Estimates, from a fitted model

Columns: ML-estimated band gap [eV]; ML-estimated bulk modulus B [GPa]; ML-estimated Debye temperature [K]; ML-estimated electronic permittivity
K2Ce3Be2Te8 (potassium cerium beryllium telluride), 1.58, 23.3, 155, 6.2
Ho0.9Gd0.1N [Fm-3m], 1.60, 180, 470, 8.9
CdV2Se5.85S0.15, 0.48, 42.1, 192, 11.8
Cr3.8Al0.2Bi2O15 (chromium aluminum bismuth oxide), 1.98, 42.7, 272, 4.86
Tl2SnAs1.99Tb0.01S6, 1.69, 24.9, 181, 7.5
BaAgP0.8As0.2Se4, 2.18, 30.0, 177, 6.4
PbSe0.96S0.04, 0.23, 52, 165, 22.4
Cd0.21Mg0.79Se (cadmium magnesium selenide), 3.30, 51, 232, 4.55
Li0.14Na0.86InSe2, 2.57, 37.4, 216, 6.5
As2 Mg1 Sn1, 1.11, 54, 265, 9.4
Ba3 Cu2 O5 S2 Sc2, 3.00, 91, 348, 5.1
Ag1.75Cu0.25Al2GeSe6, 2.14, 43.8, 217, 6.5
Ca2ZnAs2, 1.49, 53, 326, 8.9
Na3TaSe3O, 2.65, 21.5, 174, 4.03
B1 I1 O1, 4.80, 12.9, 175, 3.19
Al1 As1 O3 Te1 Zn1, 2.70, 44.6, 283, 4.41
PbSn6Te10, 0.26, 33.7, 150, 24.6
Ni2WSe4 [I-42m], 0.61, 50, 208, 14.0
In0.8Ni0.2TaO4, 4.18, 203, 439, 4.60
Rb1.56Ni0.93Ti7.07O16 (rubidium nickel titanium oxide), 2.49, 137, 527, 4.59
Eu6 Ge5 Se16, 1.71, 37.7, 196, 6.9
Ga0.7Cu0.3O (gallium copper oxide), 2.22, 161, 487, 4.73
AlSr2H7 (aluminum strontium hydride), 3.71, 43.4, 454, 4.03
Cu1 Mn1 S3 Sb1, 1.47, 46.7, 253, 9.6
Ag2TeO4 (silver tellurate), 2.08, 80, 210, 4.20
KCd4Ga5Te12 (potassium cadmium gallium telluride), 1.58, 25.6, 161, 7.8
S3 Te1, 1.99, 14.3, 175, 7.6
PCa0.8Sr0.2S3, 3.61, 38.5, 287, 4.91
ZnIrH24N8Cl0.75O20F5.25, 3.19, 18.5, 290, 2.50
In3AgS4.92Se0.08, 1.81, 59, 226, 6.5
Cs2AgBi0.75Sb0.25Br6, 2.14, 23.5, 138, 4.85
AgAl0.13Ga0.87O2 (silver aluminum gallium oxide), 2.61, 162, 374, 5.01